Surrogate-model predictions

Sn replacing Al paired with Te replacing O in theta-Al$_{2}$O$_{3}$ was studied in ML-estimated HSE06, where its binding energy (positive if they attract) (Sn_Al(-1) + Te_O(0) → Sn_Al–Te_O(-1)) equals 0.78 eV.
Ge replacing Ga paired with Zn replacing Ga in β-Ga$_{2}$O$_{3}$ was studied in ML-predicted HSE06, where its binding energy (positive if they attract) (Fermi level at mid-gap) equals 0.52 eV.
Within ML-predicted HSE06, diffusion of the Hf$_{C}$-V$_{C}$ complex in 3C-SiC (q=0) is found to have a migration barrier of 5.56 eV.
Within ML-estimated HSE06, Ge on Zr's site next to Sn on Zr's site in monoclinic ZrO2 [P21/c] is found to have a binding energy (positive if they attract) (Ge_Zr(-2) + Sn_Zr(-2) → Ge_Zr–Sn_Zr(-4)) of -0.37 eV.
B on Hf's site next to Lu on Hf's site in monoclinic HfO2 [P21/c] was studied in ML-predicted HSE06 (remark: shallow levels aren't counted), where its transition level below conduction band (+1/0) equals 5.13 eV.
Within estimated HSE06, a Sc substitutional paired with a native C interstitial in diamond (C) (remark: shallow levels aren't counted) is found to have a transition level below conduction band (-1/-2) of 0.58 eV.
Ba on Ga's site next to C on N's site in wurtzite GaN [P63mc] was studied in ML-predicted HSE06, where its binding energy (positive if they attract) (Fermi level at mid-gap) equals -0.14 eV.
Within ML-estimated r²SCAN, diffusion of the Nb$_{In}$-V$_{In}$ complex in zinc blende InP (q=-1) is found to have a migration barrier of 1.77 eV.